{"compound": "amorphous Zn₀.₄₆La₀.₂₅Ga₀.₂₁Ge₀.₀₈O₁.₃₁", "method": "ML-r²SCAN+rVV10", "remark": "a learned potential made the glass", "formation energy [eV/atom]": -2.27}
{"compound": "amorphous B₂₇Fe₆₈Zr₅", "method": "ML-r2SCAN meta-GGA", "remark": "a learned potential made the glass", "formation energy [eV/atom]": -0.04}
{"compound": "amorphous Si₀.₇₆Ti₀.₂₄O₂", "method": "ML-r²SCAN+rVV10", "remark": "a learned potential made the glass", "formation energy [eV/atom]": -3.03}
{"compound": "amorphous Ti69Hf31 oxide", "method": "ML-r²SCAN+rVV10", "remark": "a learned potential made the glass", "formation energy [eV/atom]": -3.44}
{"compound": "amorphous Ni42Fe19Si11B28", "method": "ML-r2SCAN meta-GGA", "remark": "a learned potential made the glass", "formation energy [eV/atom]": -0.16}
{"compound": "amorphous Al₄₅Fe₁₅Ni₄₀", "method": "ML-r2SCAN meta-GGA", "remark": "a learned potential made the glass", "formation energy [eV/atom]": -0.32}
{"compound": "amorphous S₀.₅Ge₀.₃As₀.₂", "method": "ML-r²SCAN+rVV10", "remark": "a learned potential made the glass", "formation energy [eV/atom]": -0.16}
{"compound": "amorphous As₄₃In₆Sb₂₉Se₂₂", "method": "ML-r²SCAN+rVV10", "remark": "a learned potential made the glass", "formation energy [eV/atom]": -0.02}